Q: What does ML-DFT-r2SCAN give for Ca4Cs2Cu4Se9 in C2/m?
A: The ρ is 4.8 g/cm^3.